Estimated by a model fitted to DFT

α-Al2O3, Ba atom at an interstitial site with charge +2 by ML-estimated r2SCAN → diffusion barrier 3.16 eV
wurtzite GaN, complex of substitutional O on the N sublattice and an extra, interstitial O atom by ML-estimated HSE06 (remark: shallow levels aren't counted) → thermodynamic charge transition level (+1/-1) from the valence band 1.71 eV
monoclinic ZrO2 (P21/c), Hf replacing a Zr atom beside Be in place of one Zr atom by ML-predicted HSE06 → neutral-state association energy 0.09 eV
silicon, P_Si-Pd_Si complex by estimated HSE06 → pair binding energy for a Fermi level at the conduction band's bottom 0.98 eV
4H-SiC, nearest-neighbour pair of one Ni atom in an interstitial position and one F atom in place of a host Si atom by ML-HSE06 → binding energy of the neutral pair 2.03 eV
monoclinic HfO2, nearest-neighbour configuration of one Be atom in place of a host Hf atom and the Re-on-Hf substitution by ML-HSE06 → energy released by the reaction Be_Hf(0) + Re_Hf(+3) → Be_Hf–Re_Hf(+3) 0.58 eV